Surrogate-model predictions

Calculations on ilmenite-type CaSnO3(0001) grown on TiSi2-type RuAl2(111) with ML-r2SCAN+rVV10 yield an ideal work of separation (W_sep) of 1.31 J/m2. With ML-r2SCAN+rVV10, we obtain for cubic LaRh2(110) grown on L21 Co2FeAl(100) an ideal work of separation (W_sep) of 3.46 J/m2.